Estimated by a model fitted to DFT

## ZnF₂(101) grown on Rb₂Se(111)
estimated r2SCAN+rVV10 results
work of separation: 0.37 J m⁻²

## LaPt₂(111) grown on Ca₂Pt₃O₈(0001)
estimated r2SCAN+rVV10 results
remark: this method failed a lab check: work of separation
work of separation: 2.52 J m⁻²